Estimated by a model fitted to DFT

At the ML-predicted HSE06 level, the Ag_B-K_B pair in c-BAs shows a pair binding energy (Ag_B(-1) + K_B(0) → Ag_B–K_B(-1)) of 0.75 eV.